{"formula": "DyCuB5O10", "sg": "Fddd", "xc": "ML-DFT (r2SCAN)", "remark": "without LO-TO splitting", "highest zone-center phonon frequency [cm⁻¹]": 1458}
{"formula": "YAg12As3S15", "sg": "R-3, #148", "xc": "ML-DFT (r2SCAN)", "remark": "without LO-TO splitting", "highest zone-center phonon frequency [cm⁻¹]": 394}
{"formula": "YTiAsO2", "sg": "Cmcm, #63", "xc": "ML-DFT (r2SCAN)", "remark": "without LO-TO splitting", "highest zone-center phonon frequency [cm⁻¹]": 623}
{"formula": "ZnCrF5", "sg": "C2/c, #15", "xc": "ML-r²SCAN+U", "remark": "without LO-TO splitting", "highest zone-center phonon frequency [cm⁻¹]": 654}